At the ML-r²SCAN level, TbCoSi4 (Pbam) shows a CIELAB lightness L* of 77.6.